ML estimates:

Compound & Space group & System & Theory & Energy of formation [eV] \\
\hline
YMgGa & C2/m & neutral Y vacancy, Y-rich & ML-r²SCAN & 2.81 \\